Machine-learning estimates, not calculations

ML-estimated HSE06 predicts that the (S_O–Br_O) defect complex in o-hafnia in Pca21, #29 has a binding energy of the complex ((Br_O-S_O)⁷⁺ formed from Br_O⁺ + S_O⁶⁺, positive means attraction) of -0.39 eV.
ML-predicted HSE06 gives the (Hf_Zn–Be_Zn) defect complex in InGaZnO4 (IGZO) in P2/m, #10 (an ordered alloy) a binding energy of the complex (E_F at midgap, positive means attraction) of 0.23 eV.
ML-estimated HSE06 gives the (Li_i–F_i) defect complex in diamond cubic silicon a binding energy of the complex ((F_i-Li_i)²⁺ formed from F_i⁺ + Li_i⁺, positive means attraction) of -0.14 eV.
ML-predicted HSE06 gives Ti on W's site next to a vacancy of S in 2H-WS2 in P63/mmc a binding energy of the complex ((Ti_W-V_S)⁻ formed from Ti_W⁻ + V_S⁰, positive means attraction) of 0.34 eV.
ML-HSE06 gives the (Hf_Ga–B_Ga) defect complex in wurtzite gallium nitride in P63mc, #186 a binding energy of the complex (neutral pair from neutral constituents, positive means attraction) of 0.16 eV.
ML-estimated HSE06 gives the (Fe_i–Ta_Mo) defect complex in 2H-molybdenum disulphide in P63/mmc, #194 a binding energy of the complex ((Ta_Mo-Fe_i)⁺ formed from Ta_Mo⁻ + Fe_i²⁺, positive means attraction) of 0.99 eV.
surrogate HSE06 gives Nb on Zr's site next to Nb on Zr's site in monoclinic ZrO2 in P21/c a binding energy of the complex (E_F at midgap, positive means attraction) of -0.08 eV.
ML-HSE06 predicts that the complex formed by an interstitial vanadium atom and a Mg vacancy in MgO (magnesium oxide) in Fm-3m, #225 has a binding energy of the complex ((V_Mg-vanadium_i)⁺ formed from V_Mg²⁻ + vanadium_i³⁺, positive means attraction) of 4.24 eV.
ML-HSE06 predicts that Ge on Ga's site next to interstitial Fe in zinc-blende GaP in F-43m has a binding energy of the complex (E_F at the VBM, positive means attraction) of -0.45 eV.
surrogate HSE06 gives the (Zr_Ga–Lu_Ga) defect complex in zinc-blende gallium arsenide in F-43m, #216 a binding energy of the complex (E_F at the VBM, positive means attraction) of 0.02 eV.
estimated HSE06 predicts that Fe on Ga's site next to interstitial N in beta-Ga2O3 in C2/m has a binding energy of the complex ((Fe_Ga-N_i)⁰ formed from Fe_Ga⁰ + N_i⁰, positive means attraction) of 0.28 eV.
ML-predicted HSE06 gives Mo on In's site next to interstitial N in bixbyite In2O3 in Ia-3 a binding energy of the complex ((Mo_In-N_i)²⁺ formed from Mo_In²⁺ + N_i⁰, positive means attraction) of 1.64 eV.
ML-HSE06 predicts that Fe on Ti's site next to Nb on Ti's site in anatase TiO2 in I41/amd has a binding energy of the complex ((Fe_Ti-Nb_Ti)³⁺ formed from Fe_Ti⁺ + Nb_Ti⁺ + h⁺, positive means attraction) of -0.03 eV.
surrogate HSE06 gives the (Cu_i–C_i) defect complex in wurtzite zinc oxide in P63mc, #186 a binding energy of the complex ((C_i-Cu_i)⁺ formed from C_i⁰ + Cu_i⁺, positive means attraction) of 0.61 eV.
ML-predicted HSE06 predicts that the (Si_Al–Fe_Al) defect complex in sapphire (aluminum oxide) has a binding energy of the complex ((Fe_Al-Si_Al)⁻ formed from Fe_Al²⁻ + Si_Al⁺, positive means attraction) of 1.19 eV.
ML-HSE06 predicts that Al on Zn's site next to a vacancy of Zn in ZnTe in F-43m has a binding energy of the complex ((Al_Zn-V_Zn)⁻ formed from Al_Zn⁺ + V_Zn²⁻, positive means attraction) of 0.72 eV.
estimated HSE06 predicts that the (Sc_Si–Be_Si) defect complex in beta-silicon nitride has a binding energy of the complex ((Be_Si-Sc_Si)³⁻ formed from Be_Si²⁻ + Sc_Si⁻, positive means attraction) of -1.14 eV.
ML-HSE06 predicts that the (Ta_Ga–Mo_Ga) defect complex in CuAu-I ordered In0.5Ga0.5As in P-4m2, #115 (an ordered alloy) has a binding energy of the complex ((Mo_Ga-Ta_Ga)²⁺ formed from Mo_Ga⁺ + Ta_Ga⁺, positive means attraction) of -0.01 eV.
ML-HSE06 predicts that the (H_i–In_Al) defect complex in w-aluminum nitride has a binding energy of the complex (neutral pair from neutral constituents, positive means attraction) of 0.05 eV.
ML-HSE06 predicts that the (Se_N–Mn_B) defect complex in h-boron nitride in P63/mmc, #194 has a binding energy of the complex (neutral pair from neutral constituents, positive means attraction) of 3.93 eV.
ML-HSE06 gives Li on Be's site next to a vacancy of Be in wurtzite BeO in P63mc a binding energy of the complex ((Li_Be-V_Be)²⁻ formed from Li_Be⁻ + V_Be⁻, positive means attraction) of -0.15 eV.
ML-predicted HSE06 gives Sb on Si's site next to a vacancy of N in Si2N2O in Cmc21 a binding energy of the complex ((Sb_Si-V_N)⁺ formed from Sb_Si⁺ + V_N⁰, positive means attraction) of 2.2 eV.
surrogate HSE06 gives the (Sr_Si–Be_Si) defect complex in quartz (silica) in P3221, #154 a binding energy of the complex ((Be_Si-Sr_Si)²⁺ formed from Be_Si⁰ + Sr_Si²⁺, positive means attraction) of 3.26 eV.
estimated HSE06 predicts that the (Se_Si–B_Si) defect complex in 4H-silicon carbide has a binding energy of the complex ((B_Si-Se_Si)⁰ formed from B_Si⁻ + Se_Si⁺, positive means attraction) of 0.66 eV.